Surrogate-model predictions

ML-predicted r2SCAN run on 4H-SiC, Cd_Si–V_Si complex [0] finished: diffusion barrier = 5.13 eV
surrogate HSE06 run on tetragonal ZrO2, substitutional Cl on the O sublattice diffusing with a O vacancy in the -1 charge state finished: energy barrier for diffusion (excluding formation) = 2.89 eV